To the reader: each result here is what a machine-learned model estimates the named functional would give, not a calculation or measurement. Some random noise has been added.

The binding energy (cost of moving the two defects far apart, all species neutral) for Si (Fd-3m) with substitutional Be on the Si site sitting right next to a vacancy, according to estimated HSE06, is 1.8 eV.
We report the estimated HSE06 pair binding strength (energy by which the neutral pair lies below its separate neutral constituents) for a complex of substitutional S on the O site and one Pt atom in place of a host Be atom at nearest-neighbour separation in BeO (P63mc) as 0.9 eV.
System: the Pt interstitial with Ni at a site normally held by Ge as its nearest neighbour in SiGe, ordered as zinc blende (the real alloy is random); functional: estimated HSE06; pair binding energy (energy of the isolated neutral defects minus that of the neutral pair): 1.75 eV.
For the Li_i defect next to one N atom in an interstitial position in Si (Fd-3m), the estimated HSE06 complex binding energy (sum of the two neutral formation energies minus that of the neutral pair) is 1.41 eV.
